* Sn₂Zn₂As₃P (C2): ML-r²SCAN density 5.30 g/cm³